At the ML-HSE06 hybrid DFT level, tetragonal Cu7 Ga7 In2 Te34 Zn17 [P4mm] shows a high-frequency dielectric constant of 8.4.

According to ML-r2SCAN meta-GGA, FePTe [P21/c] has an ε_elec from r2SCAN of 21.7.

At the ML-r2SCAN meta-GGA level, ScInAl2O6 [R3] shows an ε_elec from r2SCAN of 3.80.

According to ML-HSE06 hybrid DFT, orthorhombic thallium triiodide [Pnma] has a high-frequency dielectric constant of 6.31.

At the ML-HSE06 hybrid DFT level, ThSn2O6 [C2/m] shows a high-frequency dielectric constant of 3.73.

According to ML-r2SCAN meta-GGA, rhombohedral potassium bromate [R3m] has a high-frequency dielectric constant of 2.75.

According to ML-HSE06 hybrid DFT, tetragonal Hf8 Mg1 O18 Sn1 [P4₁22] has a high-frequency dielectric constant of 4.31.

At the ML-PBE0 level, Ag7Hf6F31 [R-3] shows a high-frequency dielectric constant of 2.58.

According to ML-r²SCAN and r²SCAN+rVV10, tetragonal Na2 P15 S3 [P4/mcc] has a high-frequency dielectric constant of 6.02.

According to ML-r2SCAN meta-GGA, monoclinic CoCl₂·2H₂O [C2/m] has a high-frequency dielectric constant of 3.02.

According to ML-r²SCAN and r²SCAN+rVV10, LiTlSnS2 [C2/m] has a high-frequency dielectric constant of 8.4.

According to ML-HSE06 hybrid DFT, Sr2ThGe4O12 [P4/nbm] has a high-frequency dielectric constant of 3.19.

At the ML-HSE06 hybrid DFT level, monoclinic Nd2 Ni2 O5 [C2/c] shows a high-frequency dielectric constant of 4.81.

At the ML-r²SCAN+U and HSE06 level, triclinic iron(II) titanate [P1] shows a high-frequency dielectric constant of 5.32.

According to ML-HSE06 hybrid DFT, orthorhombic Ba1 Sc2 Se4 [Pnma] has a high-frequency dielectric constant of 6.97.

According to ML-HSE06 hybrid DFT, orthorhombic H2 Np1 O6 Rb3 [Fdd2] has a high-frequency dielectric constant of 2.68.